# Surrogate-model predictions

Within ML-r2SCAN, LaCuBN in P4/nmm is found to have an elastic constant (C12) of 105 GPa.
hexagonal Sr$_{3}$TaN$_{3}$Cl$_{2}$ in P6$_{3}$cm was studied in ML-r2SCAN, where its r2SCAN gap without the coupling equals 2.74 eV.
Mg8V2Ga in C2/m was studied in ML-r2SCAN, where its reflectance (450 nm) equals 68.1 %.
CoAl(110)/Ta$_{2}$O$_{5}$(111) was studied in ML-r2SCAN+rVV10 (remark: this method failed a lab check), where its work of adhesion (at most twice the metal's surface energy) equals 1.20 J/m².
monoclinic intermetallic Sc$_{5}$AlCu$_{3}$Ag in Cm was studied in ML-r2SCAN, where its interband ε2 (0.5 eV) equals 79.
trigonal intermetallic Al$_{2}$Ga$_{3}$Fe$_{4}$Ni$_{4}$ in P3m1 was studied in ML-r2SCAN, where its magnetisation equals 0.647 T.
orthorhombic intermetallic MgGa$_{3}$Al$_{2}$ in Cmmm was studied in ML-r2SCAN, where its highest plasma frequency equals 9.99 eV.
cubic LiIrCdH$_{6}$ (lithium iridium cadmium hydride) in F$\bar{4}$3m (temperature: 300 K) was studied in ML-r2SCAN, where its lattice thermal conductivity in 100 nm grains equals 2.81 W/(m K).
Ag3Ce2YSe6 in C2/m was studied in ML-r2SCAN shifted to the HSE06 gap, where its refractive index at 589 nm equals 2.68.
Within ML-r2SCAN+rVV10 with HSE06 band edges, Pnma BaCO3(101) on R-3c LaAlO3(01-12) is found to have a conduction offset (film less substrate) of -0.38 eV.
Within ML-r2SCAN+U, orthorhombic CuNi$_{8}$O$_{9}$ (copper nickel oxide) in C222$_{1}$ is found to have an elastic constant (C66) of 89.2 GPa.
tetragonal PO$_{2}$ in P4/ncc was studied in ML-r2SCAN+U and PBEsol+U, where its ionic permittivity equals 3.31.
Within ML-r2SCAN, SrMgCu2Zn2 in P-3m1 is found to have a hydrostatic bulk modulus of 56 GPa.
Within ML-r2SCAN+rVV10, RbCeTeS in R3m is found to have a distance to the next valence band of its spin of 0.954 eV.
Immm Sr2PdO3(101) on P42/mbc SeO2(100) was studied in ML-r2SCAN+rVV10 with HSE06 band edges, where its conduction offset (film less substrate) equals -0.11 eV.
Zn4Sc6O12S in I-43m (at 300 K) was studied in ML-r2SCAN, where its frequency below which heat is carried (50%) equals 56.0 cm-1.